{"compound": "Tl(0001)/Mg-ended KMgF3(001)", "method": "ML-r2SCAN+rVV10 with HSE06 band edges", "electron barrier [eV]": 4.08}
{"compound": "Na(110)/LiF(110)", "method": "ML-r2SCAN+rVV10 with HSE06 band edges", "electron barrier [eV]": 4.33}
{"compound": "CuAu(101)/YOF(0001)", "method": "ML-r2SCAN+rVV10 with HSE06 band edges", "electron barrier [eV]": 3.59}
{"compound": "Pt(001) on Y2Si2O7(110) (thortveitite structure)", "method": "ML-r2SCAN+rVV10 with HSE06 band edges", "electron barrier [eV]": 3.18}
{"compound": "W(110)/Na2O(111)", "method": "ML-r2SCAN+rVV10 with HSE06 band edges", "electron barrier [eV]": 2.50}
{"compound": "Cr(110) on NaTaO3(001) (orthorhombic perovskite structure)", "method": "ML-r2SCAN+rVV10 with HSE06 band edges", "electron barrier [eV]": 0.02}
{"compound": "CuZn(110)/SrO-ended SrTiO3(001)", "method": "ML-r2SCAN+rVV10 with HSE06 band edges", "electron barrier [eV]": 1.07}
{"compound": "Co(0001)/tetragonal zirconia-structured HfO2(001)", "method": "ML-r2SCAN+rVV10 with HSE06 band edges", "electron barrier [eV]": 1.94}
{"compound": "W(110)/LaAlO3(10−10)", "method": "ML-r2SCAN+rVV10 with HSE06 band edges", "electron barrier [eV]": 1.65}
{"compound": "Cd(0001)/polar orthorhombic hafnia-structured ZrO2(210)", "method": "ML-r2SCAN+rVV10 with HSE06 band edges", "electron barrier [eV]": 1.75}
{"compound": "Pd(001)/GaN(10−10)", "method": "ML-r2SCAN+rVV10 with HSE06 band edges", "electron barrier [eV]": 1.79}
{"compound": "Co(0001)/SrF2(111)", "method": "ML-r2SCAN+rVV10 with HSE06 band edges", "electron barrier [eV]": 3.45}
{"compound": "Rh(001)/Y2SiO5(−111)", "method": "ML-r2SCAN+rVV10 with HSE06 band edges", "electron barrier [eV]": 3.35}
{"compound": "Pb(001)/KCl(001)", "method": "ML-r2SCAN+rVV10 with HSE06 band edges", "electron barrier [eV]": 2.97}
{"compound": "Ir(001)/AlN(10−10)", "method": "ML-r2SCAN+rVV10 with HSE06 band edges", "electron barrier [eV]": 3.44}
{"compound": "Bi(0001) on HfGeO4(001) (scheelite structure)", "method": "ML-r2SCAN+rVV10 with HSE06 band edges", "electron barrier [eV]": 1.75}
{"compound": "Cr(110)/rutile-structured GeO2(101)", "method": "ML-r2SCAN+rVV10 with HSE06 band edges", "electron barrier [eV]": 0.40}
{"compound": "Rh(111)/Ca-ended CaZrO3(010)", "method": "ML-r2SCAN+rVV10 with HSE06 band edges", "electron barrier [eV]": 2.37}
{"compound": "Tl(0001)/YAlO3(001)", "method": "ML-r2SCAN+rVV10 with HSE06 band edges", "electron barrier [eV]": 3.27}
{"compound": "Ni(111)/LaInO3(001)", "method": "ML-r2SCAN+rVV10 with HSE06 band edges", "electron barrier [eV]": 1.58}
{"compound": "La(001) on CaO(001) (rock salt structure)", "method": "ML-r2SCAN+rVV10 with HSE06 band edges", "electron barrier [eV]": 1.12}
{"compound": "Y(0001)/diamond-structured C(110)", "method": "ML-r2SCAN+rVV10 with HSE06 band edges", "electron barrier [eV]": 4.15}
{"compound": "Hf(0001)/LiF(110)", "method": "ML-r2SCAN+rVV10 with HSE06 band edges", "electron barrier [eV]": 4.67}
{"compound": "Y(0001)/YF3(001)", "method": "ML-r2SCAN+rVV10 with HSE06 band edges", "electron barrier [eV]": 2.62}